# Neural-network predictions

Compound; Space group; Case; Method; Diffusion energy barrier [eV]
Lu4 Ru1; Pnnm, orthorhombic; Lu vacancy diffusion, path: the easiest; ML-r2SCAN on a learned potential's paths; 0.81
Mn3 N4 Nb1; Pm-3m, cubic; N vacancy diffusion, path: the easiest; ML-r2SCAN on a learned potential's paths; 1.72
Ag1 Se4 Ti1 Zr1; Imma, orthorhombic; Ag_i migration, path: the easiest; ML-r2SCAN on a learned potential's paths; 0.08
Bi1 Nb2 O6; R3, rhombohedral; O_i migration, path: the easiest; ML-r2SCAN on a learned potential's paths; 0.91
Al1 Cu1 Mg1 O3; R3m, rhombohedral; O vacancy diffusion, ion charge: -2, path: the easiest; ML-r2SCAN on a learned potential's paths; 1.96
Na1 Nd2 O6 Ru1; P2_1/c, monoclinic; Nd vacancy diffusion, ion charge: 3, path: the easiest; ML-HSE06 on a learned potential's paths; 2.39
Mn1 O8 Ti2 Zn2; C2/c, monoclinic; Zn vacancy diffusion, ion charge: 2, path: the easiest; ML-HSE06 on a learned potential's paths; 0.67
Hf1 Pd2; P6_422, hexagonal; Pd_i migration, path: the easiest; ML-r2SCAN on a learned potential's paths; 0.36
YRuSi3; I4mm; Si migration by the interstitial mechanism, path: the easiest; ML-r2SCAN on a learned potential's paths; 0.45
Ca1 O3 Ti1; R3m, rhombohedral; Ca vacancy diffusion, ion charge: 2, path: the easiest; ML-r2SCAN on a learned potential's paths; 2.69
Ba3 O5 S1 Sc2; P4/mmm, tetragonal; Ba vacancy diffusion, ion charge: 2, path: the easiest; ML-r2SCAN on a learned potential's paths; 2.05
K2 Mn1 O12 V3; P2_1/c, monoclinic; Mn vacancy diffusion, ion charge: 3, path: the easiest; ML-HSE06 on a learned potential's paths; 1.85
F1 K1 Se2 Th1; P2_1/m, monoclinic; F_i migration, ion charge: -1, path: the easiest; ML-HSE06 on a learned potential's paths; 0.49
Co1 Cs2 I6 Na1; Immm, orthorhombic; Na_i migration, ion charge: 1, path: the easiest; ML-r2SCAN+U+rVV10 on a learned potential's paths; 0.29
Ba1 La1 N1 O3 Si1; Pnma, orthorhombic; N vacancy diffusion, ion charge: -1, path: the easiest; ML-HSE06 on a learned potential's paths; 1.57
Ga2O3; Pbcn; Ga migration by the vacancy mechanism, charge: 3, path: the easiest; ML-HSE06 on a learned potential's paths; 1.34
Cu1 Pt4 S8; R-3m, rhombohedral; S vacancy diffusion, ion charge: -2, path: the easiest; ML-r2SCAN+rVV10 on a learned potential's paths; 1.63
Ba2 O7 Ta2; Cmc2_1, orthorhombic; Ba vacancy diffusion, ion charge: 2, path: the easiest; ML-HSE06 on a learned potential's paths; 1.86
Ag1 Gd1 O3; Pnma, orthorhombic; Gd vacancy diffusion, ion charge: 3, path: the easiest; ML-HSE06 on a learned potential's paths; 2.37
Ca4 In1 Li2 O8 Tl1; P2, monoclinic; Li_i migration, ion charge: 2, path: the easiest; ML-r2SCAN on a learned potential's paths; 0.43
Cu7Zn; Fm-3m; Cu migration by the vacancy mechanism, path: the easiest; ML-r2SCAN on a learned potential's paths; 0.73
Ga1 Mo3 S8 V1; Cc, monoclinic; Mo vacancy diffusion, ion charge: 1, path: the easiest; ML-HSE06 on a learned potential's paths; 2.24
Ca3V2O8; Cmce; Ca migration by the vacancy mechanism, charge: 2, path: the easiest; ML-HSE06 on a learned potential's paths; 1.08
Fe1 La1 O4; C2/c, monoclinic; La vacancy diffusion, ion charge: 3, path: the easiest; ML-r2SCAN+U on a learned potential's paths; 2.05